These notes report only estimates from a machine-learned model of what the named methods would give, not calculations or measurements. Some random noise has been added.

For the interface between In(101) and TaN-terminated Ta2N(11-21) containing 1.4e15 nitrogen atoms per square centimetre (remark: this method has passed no lab check, and failed one on pairs that react), the ML-estimated r2SCAN+rVV10 relaxed adhesion energy (work per area to split the interface, minimized over which surface keeps the impurity) is about 1.0 J/m².
Density functional theory with ML-estimated DFT (r2SCAN) puts the relaxed work of separation for a layer of Bi(0001) on a substrate of NiGe(011) with a sheet density of 4.2e14 nitrogen atoms per cm² sandwiched between them (remark: not checked against measurements) at 0.7 J/m².
Q: What is the ML-estimated DFT (r2SCAN) relaxed work of adhesion for Co(0001) on rutile-structured TiO2(101) with 9.3 atoms of carbon per square nanometre trapped beneath the film (remark: not checked against measurements)? A: 0.7 J/m².
At the ML-estimated r2SCAN+rVV10 level, the interfacial work of separation for an overlayer of RuAl(110) on NiGe(011) with boron at a dose of 9.1e14 cm^-2 at the buried interface (remark: this method has passed no lab check, and failed one on pairs that react) is 3.13 J/m².
The interfacial work of separation obtained with ML-estimated DFT (r2SCAN) for the NiAl(110)/CoSi2(111) interface with 13.3 atoms of oxygen per square nanometre (remark: not checked against measurements) is about 0.7 J/m².
In ML-estimated r2SCAN+rVV10, the relaxed work of separation (impurity left on the energetically preferred surface) associated with Cd(0001)/Al-terminated AlB2(0001) with 1/4 ML of fluorine between film and substrate (remark: this method has passed no lab check, and failed one on pairs that react) is about 0.61 J/m².
In this work, the work of separation after relaxation for the Mo(110)/Pd2Si(10-11) junction incorporating oxygen impurities at 1.4e15 cm⁻² (remark: this method has passed no lab check, and failed one on pairs that react) at the ML-estimated r2SCAN+rVV10 level is 0.8 J/m².
The ML-estimated r2SCAN+rVV10 value of the relaxed separation energy per unit area for Nb(110)/CaF2(111) with 12.6 hydrogen atoms per square nanometre between film and substrate (remark: this method failed a lab check: a work of adhesion's change between two substrates) is 0.48 J/m².
